Machine-learning estimates for known or invented materials

Calculations on trigonal RhAl₈Ca₃O₁₆ (P-3m1, trigonal) with ML-r2SCAN yield an electron band mass of 8.7 m_0.

Calculations on indium-gallium-tellurium-sulfur glass (17 at.% In, 17 at.% Ga, 21 at.% Te and 45 at.% S) with ML-r2SCAN (remark: a learned potential made the glass) yield a static relative permittivity εr of 17.7.

With ML-r²SCAN+rVV10, we obtain for a CdBr₂(0001) [4H polytype]/4H SiC(10-10) junction (remark: this method failed a lab check) a work of interfacial separation of 0.29 J m-2.

Calculations on the (0001) surface of LaBiO3 (P-3m1) with an ML model of the study of adsorption in HSE06 (starting from r²SCAN's structures) yield an E_ads of OH (HSE06) of 1.81 eV.

With ML-HSE06, we obtain for MgZn4Se5 (R3m) a high-frequency dielectric constant ε∞ of 5.63.

Calculations on orthorhombic ZnRh₂Y₆ (Immm, orthorhombic) with ML-r2SCAN yield an estimated band gap of 0.00 eV.

With ML-PBEsol, we obtain for orthorhombic LaCa₃Ge₂ (Pmc2₁, orthorhombic) an estimated band gap of 0.00 eV.

Calculations on In2UMoO8 (Cmmm) (at 300 K) with ML-r²SCAN+U yield a lattice thermal conductivity without isotope scattering of 12.9 W/m·K.

Calculations on triclinic InMg₆NaS₈ (P-1, triclinic) with ML-HSE06 yield an estimated band gap of 2.98 eV.

Calculations on monoclinic Ta₄Y₇Ac₇Po₂Te₂ (Pm, monoclinic) with ML-r2SCAN yield an estimated band gap of 0.00 eV.

With ML-r²SCAN with HSE06 band edges, we obtain for a H interstitial (Hᵢ) in tetragonal CdP₂ (P4₃2₁2, tetragonal) (optimal growth conditions for forming the defect) (remark: further charges may be stable) a defect formation energy E^f for a mid-gap Fermi level of 1.55 eV.

With ML-r²SCAN with HSE06's shift, we obtain for silver-tellurium-selenium glass (7 at.% Ag, 9 at.% Te and 84 at.% Se) (remark: a learned potential made the glass; this method failed a lab check) an estimated optical band gap Eg from the Tauc plot of 0.92 eV.

With ML-r2SCAN, we obtain for monoclinic Ti₃Na₂Sm₂O₁₀ (P2₁/c, monoclinic) (remark: without LO-TO splitting) a top zone-centre optical mode of 859 cm-1.

Calculations on the O self-interstitial (Oᵢ) in orthorhombic Al₂NbAsO₈ (Pmna, orthorhombic) with ML-r²SCAN with HSE06 band edges (remark: further charges may be stable) yield a (+/0) CTL above the VBM of 1.23 eV.

With ML-r²SCAN with HSE06's shift, we obtain for amorphous B68P32 oxide (remark: a learned potential made the glass; this method failed a lab check) an estimated optical band gap Eg from the Tauc plot of 7.62 eV.

With ML-HSE06, we obtain for orthorhombic MnBiBa₂Se₅ (Cmc2₁, orthorhombic) an estimated band gap of 0.00 eV.